Neural-network predictions:

Calculations on the InAlN (18.75% In)–MgZnO (12.5% Mg) heterointerface, coherently strained to (0001)-oriented In0.0625Al0.9375N with ML-HSE06 + spin-orbit coupling (remark: this method failed a lab check) yield a ΔE_v (In0.1875Al0.8125N relative to Mg0.125Zn0.875O) of -0.33 eV.
With ML-r²SCAN, we obtain for UOF4 (R3m) a valence-band hole effective mass of 11.4 mₑ.
With ML-r²SCAN, we obtain for the a-SiO2/a-HfO2 interface with PoO_x interlayer (remark: a learned potential made the glass; this method failed a lab check; the HfO2 is largely crystalline) a shift in threshold voltage of -0.844 V.
Calculations on TiN(001)/B-terminated ScB2(11−21) with ML-r2SCAN+rVV10 (remark: this method failed a lab check) yield an interface separation energy of 2.36 J/m2.
With ML-r2SCAN0, we obtain for CaZr(PO4)2 (P-1) an electronic part of the relative permittivity (ε_el) of 2.89.
Calculations on amorphous B0.42Al0.28Li0.24W0.06O1.35 with ML-r²SCAN (remark: a learned potential made the glass) yield a low-frequency dielectric constant of 6.05.
Calculations on a hexagonal BN(0001)/M-GdNbO4(110) heterostructure, coincidence cell 2 with ML-r2SCAN+rVV10 with HSE06 band edges (remark: 4f levels left out) yield a ΔE_v (BN relative to GdNbO4) of -0.35 eV.
Calculations on La4CrAsS2 (P2/m) with ML-r2SCAN+rVV10 yield a K_0 of 67 GPa.
With ML-r²SCAN, we obtain for the Sr5Cr3O14 (110) surface (Cmce) (from the bulk band edges) an ionization potential of 6.27 eV.
Calculations on the amorphous SiO2/Tc3Cd interface with ML-r²SCAN (remark: a learned potential made the glass) yield an unrelaxed work of adhesion of 0.46 J/m2.
With ML-r2SCAN with hybrid band edges, we obtain for amorphous Ge0.6Sr0.4O1.6 on InGaAs2 (remark: a learned potential made the glass; this method failed a lab check) a conduction-band offset ΔE_c (Ge0.6Sr0.4O1.6 relative to InGaAs2) of 1.95 eV.
Calculations on amorphous Si62Al34Y4 oxynitride with 38% N with ML-r2SCAN+rVV10 (remark: a learned potential made the glass) yield a volumetric mass density of 2.97 g/cc.
With an ML model of the study of adsorption in HSE06 (starting from r2SCAN's structures), we obtain for the ScMgIr (30-32) surface (P-62m) an adsorption energy E_ads of OH calculated with the HSE06 hybrid functional of -2.04 eV.
Calculations on AcBi3Ti3O12 (Pc) with ML-DD-RSH-CAM with spin-orbit coupling yield a predicted bandgap energy of 4.21 eV.
With ML-r2SCAN+rVV10 with HSE06 band edges, we obtain for a tetragonal Tb2O2Te(103)/rhombohedral RbHoO2(10-14) heterostructure (remark: 4f levels left out) a ΔE_v (Tb2O2Te relative to RbHoO2) of 2.57 eV.
With ML-HSE, we obtain for the C11H11Fe2NO7S2 (101) surface (P-1) (from the bulk band edges) an ionization potential of 6.15 eV.
Calculations on amorphous Si84Ta9Y7 oxynitride with 8% N with ML-r²SCAN (remark: a learned potential made the glass) yield a predicted band gap (tail states included) of 3.43 eV.
Calculations on K3BaAgS3 (Pmm2) with ML-HSE yield a predicted bandgap energy of 2.40 eV.
With ML-r2SCAN+rVV10 with HSE06 band edges, we obtain for a trigonal La2O3(0001)/cubic GeTe(111) heterostructure a ΔE_v (La2O3 relative to GeTe) of -3.03 eV.
With ML-r2SCAN+rVV10, we obtain for the Ti2CCl2–monolayer GaS interface a rigid work of separation of 0.23 J/m2.
With ML-r²SCAN, we obtain for AlGaN2(10-10) covered by ScIn3 an interfacial energy γ of 0.38 J/m2.
Calculations on amorphous Zn0.7B0.3O1.15 on 4H-SiC with ML-r2SCAN with hybrid band edges (remark: a learned potential made the glass; this method failed a lab check) yield a conduction-band offset ΔE_c (Zn0.7B0.3O1.15 relative to 4H-SiC) of -0.75 eV.
Calculations on cubic SrCl2(111)/cubic HfW2(111) with ML-r2SCAN+rVV10 (remark: this method failed a lab check) yield a work of separation per unit area of 1.02 J/m2.
Calculations on Sr4Zr3ScIn8 (P2/m) with ML-r²SCAN yield a plasma energy of 2.78 eV.